Neural-network predictions for known or invented materials.

AgTe2Se (Cmcm, #63) / ML-r2SCAN, from the Fermi surface / mean plasma frequency: 5.71 eV
Pm-3m FeNi3 (110)/P42/mnm NiF2 (110) / ML-r2SCAN+rVV10 with HSE06 band edges (remark: this method failed a lab check) / φ_Bn: 2.60 eV
Dy4HgO2 (Cmcm, #63) / ML-r²SCAN (remark: 4f levels left out) / predicted band gap: 0.00 eV
GeSb2Te4 (R3m), N on Te's site / ML-r2SCAN+rVV10 with HSE06 band edges (remark: further charges may be stable) / charge-state transition level (−1/0) referenced to the VBM: 0.00 eV